Rough figures, taken from calculations and perturbed at random

approximate HSE gives the S_N–F_i complex in gallium(III) nitride (GaN) (remark: F_i can rearrange into a lower defect) a pairing energy (E_F at the CBM, positive if bound) of 0.8 eV.

approximate HSE gives a vacancy of Si next to a vacancy of Si in 4H-SiC in P63mc (remark: v_Si–v_Si(0) can rearrange into a lower defect; v_Si can rearrange into a lower defect) a pairing energy (neutral defects, positive if bound) of 0.55 eV.

approximate HSE predicts that La on Hf's site next to Ta on Hf's site in monoclinic HfO2 in P21/c has a pairing energy ((La_Hf–Ta_Hf) (q = -1) formed from La_Hf (q = -1) + Ta_Hf (q = 0), positive if bound) of 0.02 eV.

approximate HSE gives N on O's site next to W on Hf's site in HfZrO4 in Pc (an ordered alloy) (remark: N_O–W_Hf(+5) may not be converged; a level of N_O–W_Hf may be missing) a pairing energy ((N_O–W_Hf) (q = +5) formed from N_O (q = +3) + W_Hf (q = +2), positive if bound) of -0.51 eV.